Surrogate-model predictions

{"formula": "monoclinic zirconium(IV) oxide", "case": "Hf-Zr pair (Hf_Zr–Zr_O)", "xc": "ML-predicted HSE06 hybrid DFT", "remark": "shallow levels aren't counted", "transition level above valence band (-1/-2) [eV]": 4.94}
{"formula": "wurtzite GaN", "sg": "P63mc", "case": "F on N's site next to interstitial N", "xc": "ML-predicted HSE06 hybrid DFT", "remark": "shallow levels aren't counted", "transition level above valence band (+2/+1) [eV]": 0.32}
{"formula": "alpha-quartz SiO2", "sg": "P3221", "case": "Fe on Si's site next to Se on O's site", "xc": "surrogate HSE06 hybrid DFT", "remark": "shallow levels aren't counted", "transition level above valence band (+3/+2) [eV]": 0.06}
{"formula": "diamond (carbon)", "case": "Mg-Mn pair (Mg_C–Mn_i)", "xc": "surrogate HSE06 hybrid DFT", "remark": "shallow levels aren't counted", "transition level above valence band (+1/0) [eV]": 2.31}
{"formula": "4H-carborundum", "case": "Na-vacancy pair (Na_C–V_C)", "xc": "estimated HSE06 hybrid DFT", "binding energy (positive if they attract) (Na_C(-1) + v_C(+1) → Na_C–v_C(0)) [eV]": 3.68}
{"formula": "diamond cubic elemental silicon", "sg": "Fd-3m", "case": "P-H pair (P_Si–H_i)", "xc": "ML-HSE06 hybrid DFT", "binding energy (positive if they attract) (between neutral defects) [eV]": 1.45}
{"formula": "alpha-aluminum(III) oxide", "case": "Nb-Ta pair (Nb_Al–Ta_Al)", "xc": "ML-predicted HSE06 hybrid DFT", "binding energy (positive if they attract) (Nb_Al(0) + Ta_Al(+1) → Nb_Al–Ta_Al(+1)) [eV]": 1.12}
{"formula": "polar orthorhombic hafnium(IV) oxide", "sg": "Pca2_1", "case": "defect pair of an O monovacancy and an interstitial vanadium atom", "xc": "ML-predicted HSE06 hybrid DFT", "remark": "shallow levels aren't counted", "transition level above valence band (+4/+3) [eV]": 2.61}